BeGePd$_{2}$Se$_{3}$S in I$\bar{4}$, tetragonal; ML-DFT-r2SCAN; shear modulus 21.7 GPa
Rh$_{6}$Ag$_{15}$Al$_{3}$Ti$_{4}$ in Pm, monoclinic; ML-DFT-r2SCAN; estimated band gap 0.00 eV